Formula; Space group; System; Functional; Remark; Result
In5Mn4Ag; P4/mmm; Ag and Mn on each other's sites, charge: 0; ML-r2SCAN meta-GGA; -; antisite pair formation energy (nearby sites) -0.04 eV
non-crystalline MgSiCH (atomic ratio Mg:Si:C:H = 32:54:6:8, ρ = 2.268 g/cm³); -; -; ML-r2SCAN+rVV10; a learned potential made the glass; tensile modulus 89 GPa